Estimates, from a fitted model

ML-estimated energy gap [eV]
CsNb3Se2O12 (space group P-3m1): 3.5
KInTe3O8: 4.0
Ba2LuTaO6: 4.5
Mg0.43Cd0.57Te: 2.3
SrReH9: 3.7
Li0.01Ni0.99S: 0.26
YK2AsO5: 5.1
ErBiS2O9: 4.2
Ca2Zn4Si3N8: 3.5
Sr0.2Ca1.8CdTeO6 (space group P21/c): 3.9
La5As2S8.4O0.6Cl3 (space group Pbcm): 2.9
CdS0.24Te0.76: 1.5
Si0.95Sn0.05: 1.0
Cs2Ti0.1Sn0.9I6: 1.1
Ag2InLuTe3.92S0.08: 1.0
Na5Fe7Cl4O11: 1.8
Ba6TiCu3W3O20: 2.5
Sr2GeTe2O2: 1.6
Si2Ag3Sb3O10: 3.2
LiInAl4Se8: 2.9
K2Ni2S4Sn: 1.1
CdSnSb2 (space group I-42d): 0.10
Cs2Ti3Bi2WO13: 3.2
Ga0.93Fe0.07As: 1.2